Estimated by a model fitted to DFT

fluorite CaF2, Al-on-Ca substitution immediately neighbouring Y occupying one Ca site by ML-estimated HSE06 => energy lowering upon pairing, Al_Ca(-1) + Y_Ca(-1) → Al_Ca–Y_Ca(-2) 0.16 eV
2H-AlN, Fe at an Al site next to Ga replacing an Al atom by ML-predicted HSE06 (remark: shallow levels aren't counted) => location of ε(0/-1) above the valence band edge 3.39 eV
monoclinic HfO2 in P21/c, interstitial Na next to interstitial O by ML-estimated HSE06 => stabilization energy of the pair in Na_i(+1) + O_i(0) → Na_i–O_i(+1) 0.27 eV
Hf0.5Zr0.5O2 in hafnia's polar orthorhombic form, with Hf and Zr in alternate (001) planes, Sr substituting for Hf beside Re at a Hf site by ML-predicted HSE06 => pair binding energy (Re_Hf(-1) + Sr_Hf(-2) → Re_Hf–Sr_Hf(-3)) -0.11 eV
zinc-blende ZnS, interstitial Fe next to interstitial H by estimated HSE06 => binding energy (positive if they attract) (between neutral defects) 1.68 eV
3C-SiC in F-43m, Bi on the C sublattice and Cl on the Si sublattice on neighbouring sites by ML-HSE06 => binding energy (Fermi level at the valence band's top) -0.98 eV
monoclinic ZrO2 in P21/c, one Zn atom in place of a host Zr atom paired with the Ga-on-Zr substitution at nearest-neighbour distance by surrogate HSE06 => binding energy evaluated at mid-gap -0.09 eV
beta-Ga2O3 in C2/m, nearest-neighbor pair of an extra, interstitial Ga atom and a B atom occupying a Ga site by ML-estimated HSE06 => binding energy (positive if they attract) (between neutral defects) 1.97 eV
MgO in Fm-3m, Nb on Mg's site next to a vacancy of Mg by ML-predicted HSE06 => binding energy of the pair in charge state -2 0.29 eV
orthorhombic YF3, interstitial S in the 0 charge state by ML-r2SCAN => activation energy for migration 0.63 eV
AlAs in F-43m, interstitial Ta diffusion, zinc-blende, charge +1 by estimated r2SCAN => migration barrier 1.84 eV
cubic In2O3, pair made of O-site N and interstitial vanadium by ML-predicted DFT-HSE06 (remark: shallow levels aren't counted) => trap depth Ec − Et (6+/5+) 2.2 eV
α-quartz GeO2 in P3121, K atom at an interstitial site beside a Hf atom occupying a Ge site by estimated HSE06 (remark: shallow levels aren't counted) => transition level above valence band (+1/-1) 4.81 eV
α-Al2O3, As on O's site next to interstitial Na by surrogate HSE06 => neutral-state association energy 5.15 eV
InGaZnO4 in P2/m, Lu atom occupying an In site next to Sc replacing a Zn atom, an ordered alloy by ML-predicted HSE06 => fixed-charge binding energy for Lu_In(0) + Sc_Zn(+1) → Lu_In–Sc_Zn(+1) 0.08 eV
α-quartz SiO2, Fe_i defect next to the F interstitial by ML-HSE06 (remark: shallow levels aren't counted) => transition level for 0/-1 relative to the VBM 5.52 eV
silicon, As in place of one Si atom beside Ag on the Si site by surrogate HSE06 => binding energy when E_F lies at mid-gap 0.84 eV
β-Si3N4 in P63/m, substitutional magnesium on the silicon sublattice beside substitutional beryllium on the silicon sublattice by ML-estimated HSE06 (remark: shallow levels aren't counted) => CBM-referenced depth of ε(-1/-2) 4.43 eV
zinc-blende ZnSe in F-43m, Br on the Se sublattice and Ta substituting for Zn on neighbouring sites by ML-HSE06 => binding energy for all-neutral constituents 0.82 eV
tetragonal SrTiO3 in I4/mcm, Be-on-Sr substitution paired with interstitial Cr at nearest-neighbour distance by ML-predicted HSE06 (remark: shallow levels aren't counted) => E(+2/+1) − E_VBM 2.12 eV
wurtzite GaN, interstitial F immediately neighbouring substitutional Ta on the Ga site by surrogate HSE06 => binding energy of the neutral pair 3.3 eV
WS2, interstitial Sb in charge state -1, bulk 2H by estimated HSE06 => activation energy for migration 1.13 eV
anatase TiO2 in I41/amd, interstitial Cr beside an As_Ti substitution by estimated HSE06 => binding energy (positive if they attract) (As_Ti(+1) + Cr_i(+4) → As_Ti–Cr_i(+5)) 0.15 eV
rutile SnO2, Si_Sn substitution beside In on the Sn site by surrogate HSE06 => energy gain upon In_Sn(0) + Si_Sn(+1) → In_Sn–Si_Sn(+1) 0.64 eV